Source of all values: a machine-learned model estimating the named method's output, not calculations or measurements. Some random noise has been added.

Based on ML-estimated r²SCAN+rVV10, the work of separation after relaxation for Co(0001) deposited over an amount of Si equivalent to 1/4 ML on CaF2(111) (fluorite structure) (remark: this method failed a lab check: a work of adhesion's change between two substrates) is estimated at about 0.5 J m-2.
At the ML-estimated r²SCAN+rVV10 level, the work of separation for the Ag(111)-on-MoSi2(001) (molybdenum disilicide structure) interface carrying 12.0 Si atoms per square nanometre (remark: this method has passed no lab check, and failed one on pairs that react) is about 1.62 J m-2.
We consider a film of Hf(0001) on Hf-terminated HfB2(0001) (aluminium diboride structure) with C at an areal density of 11.8 nm^-2 at the interface (remark: this method has passed no lab check, and failed one on pairs that react), for which the ML-estimated r²SCAN+rVV10 work of separation (relaxed, with the impurity staying on whichever surface gives the lower energy) is 5.1 J m-2.
In the case of Pd(001)/Si3N4(0001) (β-silicon nitride structure) with 2.7 O atoms per square nanometre between film and substrate (remark: not checked against measurements), the separation energy per unit area (after relaxation, impurity kept on the side that minimizes the energy) from ML-estimated r²SCAN is about 1.30 J m-2.
In this work, the work of adhesion (energy per area to part the interface into relaxed surfaces, leaving the impurity where the energy is lower) for the Ag(111)/Hf-terminated HfB2(0001) (aluminium diboride structure) boundary decorated with an amount of B equivalent to 0.56 ML (remark: not checked against measurements) at the ML-estimated r²SCAN level is about 2.7 J m-2.
For an interface holding S at an areal density of 13.3 nm^-2 between Cu(001) and Ta3N5(110) (pseudobrookite structure) (remark: not checked against measurements), the relaxed work of separation at the ML-estimated r²SCAN level of theory is 0.19 J m-2.
In ML-estimated r²SCAN+rVV10, the relaxed work of separation (cost per unit area of detaching the film, with the impurity on the more favourable face) associated with the In(101)/LiF(001) (rock salt structure) boundary decorated with 1.3e15 atoms/cm² of Cl (remark: this method failed a lab check: a work of adhesion's change between two substrates) is 0.1 J m-2.
The ML-estimated r²SCAN+rVV10 number for the relaxed separation work of an interface holding 7.9 Al atoms per square nanometre between Ta(110) and TiSi2(010) (C54 structure) (remark: this method has passed no lab check, and failed one on pairs that react) is about 2.99 J m-2.
The ML-estimated r²SCAN work of separation for a film of Ta(110) on Pd2Si(10-11) (Fe2P structure) with Cl impurities at 8.2e14 cm⁻² at the interface (remark: not checked against measurements) is 0.2 J m-2.
System: Ag(001) on Si-terminated V3Si(111) (A15 structure) with Cr at a coverage of 0.50 ML where the two meet (remark: this method has passed no lab check, and failed one on pairs that react); functional: ML-estimated r²SCAN+rVV10; work of separation: about 2.8 J m-2.
Property: work of separation (relaxed, with the impurity staying on whichever surface gives the lower energy); system: Ru(0001) on IrSi(011) (MnP structure) with 7.0 atoms of N per square nanometre between them (remark: not checked against measurements); ML-estimated r²SCAN value: about 1.6 J m-2.
Result for W(110) bonded to ZrC(001) (rock salt structure) with 9.0e14 Cl atoms per square centimetre in between (remark: this method has passed no lab check, and failed one on pairs that react), ML-estimated r²SCAN+rVV10 level, relaxed work of adhesion: about 0.7 J m-2.
In the case of the CuAu(101)/TaB(111) (CrB structure) junction incorporating B impurities at 5.5e14 cm⁻² (remark: not checked against measurements), the work of separation (relaxed, with the impurity staying on whichever surface gives the lower energy) from ML-estimated r²SCAN is 2.81 J m-2.
The relaxed work of separation (cost per unit area of detaching the film, with the impurity on the more favourable face) for a layer of TiN(001) on a substrate of MgO(110) (rock salt structure) with 2.7 atoms/nm² of Cl sandwiched between them (remark: this method failed a lab check: a work of adhesion's change between two substrates), according to ML-estimated r²SCAN+rVV10, is about 0.7 J m-2.
